Machine-learning estimates, not calculations

formula & functional & remark & result \\
\hline
cubic niobium monoxide (100) on top of cubic actinium (100) & surrogate r2SCAN+rVV10 & - & work of separation (WoS) 2.3 J m-2 \\
PtCoO$_2$ (01−12) (delafossite structure)/iron (110) interface & surrogate r2SCAN+rVV10 & this method has passed no lab check, and failed one on pairs that react & interfacial cleavage energy 3.4 J m-2 \\